- LaSc5Sb6 (space group C2/m): ML-r²SCAN+rVV10 G 39.2 GPa
- a-Te0.51As0.29Se0.2: ML-r²SCAN+D3 (remark: a learned potential made the glass) predicted band gap (tail states excluded) 1.09 eV
- NbPt/a-ZrO2 gate stack, interfacial oxygen 4.5 nm⁻²: ML-DFT (r2SCAN) (remark: a learned potential made the glass) ideal work of separation with unrelaxed surfaces 3.81 J m⁻²
- Ba2Tb2Co4O11 (space group P2): ML-r²SCAN+U formation energy -2.34 eV/atom
- Al2Ge2O7 (space group C2/c): an ML model of an optimally tuned hybrid with spin-orbit coupling predicted E_gap 7.38 eV
- Ba0.5Pb0.5TiO3/KTa0.5Nb0.5O3 on SrTiO3(001): an ML model of a dielectric-dependent hybrid+SOC (remark: this method failed a lab check) conduction band offset ΔE_c (positive if lower in Ba0.5Pb0.5TiO3) -0.23 eV
- SrLaAuTe2S (space group Cmcm): ML-r²SCAN and r²SCAN+rVV10 static dielectric constant ε_0 17.7
- Sc3Mg2Rh (space group Cmmm): ML-DFT (r2SCAN) Drude plasma frequency 2.87 eV
- InAs(110)/MnSi interface: ML-DFT (r2SCAN) specific interfacial energy 2.10 J m⁻²
- interface of SrHfO3 with Sr0.5Ba0.5HfO3 (substrate: BiInO3(001)): an ML model of a dielectric-dependent hybrid+SOC (remark: this method failed a lab check) valence band offset ΔE_v (positive if lower in Ba0.5Sr0.5HfO3) -0.01 eV
- a-Ge0.43Te0.42Si0.15: ML-r²SCAN+rVV10 (remark: a learned potential made the glass) Young modulus 36.3 GPa
- PrFe4B4 (100) (space group P42/n): ML-DFT (r2SCAN) WF 2.85 eV